Estimated by a model fitted to DFT

Within estimated r2SCAN+rVV10, a MgSc2S4(110)/GaP(110) junction is found to have a W_sep of 0.69 J/m². Within estimated r2SCAN+rVV10, a NbGa3(112)/Y2C(10-14) junction is found to have a W_sep of 2.34 J/m². Fm-3m ZrN(100) on Im-3m Ta(110) was studied in estimated r2SCAN+rVV10, where its W_sep equals 3.4 J/m². Cmc21 MoP2(010) on R-3c TeO3(10-11) was studied in estimated r2SCAN+rVV10 (remark: this method failed a lab check: work of separation), where its W_sep equals 3.09 J/m². Within estimated r2SCAN+rVV10, P4/mmm CoPt(001) on Fm-3m Au(111) is found to have a W_sep of 3.42 J/m². Within estimated r2SCAN+rVV10, Fd-3m MgCu2(100) on Fm-3m ErSb(100) is found to have a W_sep of 1.66 J/m². Within estimated r2SCAN+rVV10, Pm-3m TaIr3(100) on I4/mmm TiH2(101) is found to have a W_sep of 4.12 J/m². Within estimated r2SCAN+rVV10, a CdZnTe2(100) [zincblende (110)]/cubic C(111) junction is found to have a W_sep of 1.76 J/m².